Estimated by a model fitted to DFT

Q: What does surrogate HSE06 give for the Al_Ga-Sb_Ga complex in wurtzite GaN?
A: The binding energy in the neutral charge state is -0.02 eV.

Q: What does ML-HSE06 give for the P_Ga-Mn_i pair in β-Ga2O3?
A: The binding energy of the complex formed via P_Ga(0) + Mn_i(+1) → P_Ga–Mn_i(+1) is 1.06 eV.

Task: estimate the ML-estimated HSE06 result for a complex of Ti at a Si site and Ti replacing a Si atom in 4H-SiC.
Answer: binding energy with pair and constituents neutral 0.11 eV

Task: estimate the ML-HSE06 result for substitutional nitrogen on the oxygen sublattice paired with strontium substituting for aluminum in θ-Al2O3 (C2/m).
Answer: pair binding energy (N_O(+3) + Sr_Al(+1) → N_O–Sr_Al(+4)) 2.24 eV

Task: estimate the ML-predicted HSE06 result for a C atom occupying an O site next to a Sn vacancy in rutile SnO2.
Answer: energy gain upon C_O(+5) + v_Sn(0) → C_O–v_Sn(+5) 6.45 eV

Q: What does ML-predicted HSE06 give for Ga on C's site next to O on C's site in diamond (C)?
A: The binding energy (positive if they attract) (Ga_C(-1) + O_C(0) → Ga_C–O_C(-1)) is 3.24 eV.

Q: What does ML-predicted HSE06 give for gallium substituting for oxygen beside silver at a silicon site in α-quartz SiO2?
A: The binding energy of the -1 complex is 5.82 eV.

Task: estimate the surrogate HSE06 result for a complex of N at a site normally held by O and Lu substituting for Hf at nearest-neighbour separation in monoclinic HfO2.
Answer: neutral binding energy 1.63 eV

Task: estimate the estimated HSE06 result for Ge at a site normally held by Al adjacent to As on the N sublattice in wurtzite AlN.
Answer: pair binding energy for a Fermi level at mid-gap 0.43 eV

Q: What does ML-estimated HSE06 give for a single Si vacancy adjacent to interstitial N in diamond cubic Si (Fd-3m)?
A: The defect-pair binding energy for v_Si(-1) + N_i(0) → v_Si–N_i(-1) is 2.76 eV.

Q: What does ML-HSE06 give for a nearest-neighbor pair of interstitial chromium and a boron atom at an interstitial site in h-BN (P63/mmc)?
A: The charge-neutral pair binding energy is 4.18 eV.

Q: What does ML-predicted HSE06 give for the Fe_Ti-V_O complex in rutile TiO2?
A: The charge-conserving binding energy for Fe_Ti(-1) + v_O(+1) → Fe_Ti–v_O(0) is 0.35 eV.

Q: What does estimated HSE06 give for a nearest-neighbor pair of interstitial Mn and Mg at a Ge site in alpha-quartz GeO2 (P3121)?
A: The energy gain upon Mg_Ge(0) + Mn_i(+2) → Mg_Ge–Mn_i(+2) is 1.72 eV.

Task: estimate the ML-estimated HSE06 result for the Y_Hf-Hf_i complex in HfZrO4 (Pc) (an ordered alloy).
Answer: binding energy (positive if they attract) (Y_Hf(-1) + Hf_i(+4) → Y_Hf–Hf_i(+3)) 0.97 eV